Machine-learning estimates, not calculations

4H-SiC, H_i–Ni_i complex | ML-predicted HSE06 hybrid DFT (remark: shallow levels aren't counted) | (+1/−1) defect level above the top of the valence band 1.92 eV
beta-Ga2O3 (C2/m), Cl on O's site next to I on O's site | ML-estimated HSE06 hybrid DFT | pairing energy for Cl_O (q = +1) + I_O (q = +3) -> (Cl_O–I_O) (q = +4) (energy released on pairing) -0.6 eV
ZnO (zinc(II) oxide), germanium atom occupying a zinc lattice site paired with a potassium atom occupying a zinc lattice site | ML-estimated HSE06 hybrid DFT | pairing energy for neutral pair from neutral constituents (energy released on pairing) 3.45 eV
h-BN (No. 194), complex formed by As on the B site and a vanadium interstitial | ML-HSE06 hybrid DFT (remark: shallow levels aren't counted) | (+1/0) defect level above the top of the valence band 3.11 eV
ordered zinc-blende Si0.5Ge0.5, Ru_i migration, q = +1 | estimated HSE06 hybrid DFT | migration barrier 0.98 eV
GaN, Si_Ga–V_N complex | ML-estimated HSE06 hybrid DFT | pairing energy for Si_Ga (q = +1) + V_N (q = +1) -> (Si_Ga–V_N) (q = +2) (energy released on pairing) -0.93 eV
corundum Al2O3, Ag_i migration, q = 0 | ML-HSE06 hybrid DFT | migration barrier 1.32 eV
low quartz (SiO2), As_O–As_Si complex | estimated HSE06 hybrid DFT (remark: shallow levels aren't counted) | (+3/+2) defect level below the bottom of the conduction band 7.36 eV